| Compound | Symmetry | Case | Theory | Defect formation enthalpy ΔHf [eV] |
|---|---|---|---|---|
| MnCr2InC2 | P63/mmc | neutral C vacancy, C-rich | ML-DFT-r2SCAN | 0.8 |
| Zn2InAlSeS4 | R3m | neutral sulfur vacancy (V_S), S-rich conditions | ML-r2SCAN+rVV10 | 2.5 |